Properties predicted by machine learning for known or invented materials (not first-principles results)

Compound	Theory	Remark	Electron barrier from the first layer into the second [eV]
In0.3125Al0.0625Ga0.625P/GaAs1−xPx (x = 0.4375) heterojunction, pseudomorphic on GaAs(001)	ML-HSE06+SOC	this method failed a lab check	-0.02